Estimated by a model fitted to DFT

Within surrogate r2SCAN+rVV10, Tl(0001) deposited on monazite-structured LaPO4(001) (remark: this method failed a lab check: a work of adhesion's change between two substrates) is found to have a separation work of 0.45 J/m2.
Within surrogate r2SCAN+rVV10, P6_3/mmc Nb4AlC3(0001) deposited on Fddd TiSi2(010) is found to have an ideal work of separation (W_sep) of 3.98 J/m2.